ML-r2SCAN+rVV10 gives C18H12Cl4 (space group P21/c, monoclinic) a predicted band gap of 3.03 eV.

ML-DFT (r2SCAN) predicts that MgNb3Fe8Pd (space group R3m) has a predicted band gap of 0.00 eV.